monoclinic Sr$_9$Cu$_2$Mg$_4$O$_{14}$ [C2/m], O vacancy (V$_{\mathrm{O}}$)
functional: ML-r²SCAN with HSE06 band edges
remark: further charges may be stable
(+1/0) charge transition level above the VBM: 2.4 eV